| compound | space group | case | functional | remark | result |
|---|---|---|---|---|---|
| a-In₁₅Si₉As₇S₆₉ | - | - | ML-r2SCAN+rVV10 | a learned potential made the glass | mass density ρm 3.01 g cm⁻³ |
| AlLi₂Mn₂Te₅ | P2₁ | (010) surface plane | ML-r²SCAN | - | surface energy per unit area 0.27 J/m^2 |